Estimates from a network trained on simulations for real and hypothetical materials (not calculations)

Q: What does ML-r2SCAN+rVV10 give for Te0.51Hf0.4Zr0.09O2 glass (remark: a learned potential made the glass)?
A: The formation energy relative to the pure elements is -2.34 eV per atom.

Task: estimate the ML-r2SCAN+rVV10 result for amorphous Bi19Sb48Te33 (remark: a learned potential made the glass).
Answer: formation energy relative to the pure elements 0.01 eV per atom

Task: estimate the ML-r2SCAN+rVV10 result for W0.59Te0.41O2.59 glass (remark: a learned potential made the glass).
Answer: formation energy relative to the pure elements -1.83 eV per atom

Task: estimate the ML-r2SCAN+rVV10 result for Zr0.81La0.19OxNy glass (N/(N+O) = 0.2) (remark: a learned potential made the glass).
Answer: formation energy relative to the pure elements -3.26 eV per atom

Q: What does ML-r2SCAN+rVV10 give for Zr0.61Al0.23Sr0.16OxNy glass (N/(N+O) = 0.39) (remark: a learned potential made the glass)?
A: The formation energy relative to the pure elements is -2.69 eV per atom.

Task: estimate the ML-r2SCAN+rVV10 result for Ga37In21Te42 glass (remark: a learned potential made the glass).
Answer: formation energy relative to the pure elements -0.22 eV per atom

Task: estimate the ML-r2SCAN+rVV10 result for H19Hf27Mo38N16 glass (2.168 g/cc) (remark: a learned potential made the glass).
Answer: formation energy relative to the pure elements -0.40 eV per atom

Q: What does ML-r2SCAN+rVV10 give for Si0.89Zn0.11O1.89 glass (remark: a learned potential made the glass)?
A: The formation energy relative to the pure elements is -2.85 eV per atom.

Q: What does ML-r2SCAN+rVV10 give for In0.59Zn0.16Sn0.16Al0.09O1.5 glass (remark: a learned potential made the glass)?
A: The formation energy relative to the pure elements is -1.87 eV per atom.

Q: What does ML-r2SCAN+rVV10 give for amorphous Si61B15Al14Ti10 oxide (remark: a learned potential made the glass)?
A: The formation energy relative to the pure elements is -2.95 eV per atom.

Q: What does ML-r2SCAN+rVV10 give for Al0.32Zn0.3Sn0.26Si0.12O1.54 glass (remark: a learned potential made the glass)?
A: The formation energy relative to the pure elements is -2.32 eV per atom.

Q: What does ML-DFT (r2SCAN) give for Co82N10W8 glass (remark: a learned potential made the glass)?
A: The formation energy relative to the pure elements is 0.17 eV per atom.

Q: What does ML-r2SCAN+rVV10 give for amorphous As27Ge16In6S51 (remark: a learned potential made the glass)?
A: The formation energy relative to the pure elements is -0.20 eV per atom.

Q: What does ML-r2SCAN+rVV10 give for amorphous Zr51Zn49 oxide (remark: a learned potential made the glass)?
A: The formation energy relative to the pure elements is -2.84 eV per atom.

Q: What does ML-DFT (r2SCAN) give for non-crystalline B18Co67Nb2Ni13 (remark: a learned potential made the glass)?
A: The formation energy relative to the pure elements is 0.04 eV per atom.

Task: estimate the ML-r2SCAN+rVV10 result for N49Zr51 glass (2.467 g/cc) (remark: a learned potential made the glass).
Answer: formation energy relative to the pure elements -1.67 eV per atom